Estimated by a model fitted to DFT

Task: estimate the estimated HSE06 result for the Sc–C complex (Sc_In–C_O) in bixbyite diindium trioxide (No. 206).
Answer: binding energy (positive if they attract) (between neutral defects) 0.21 eV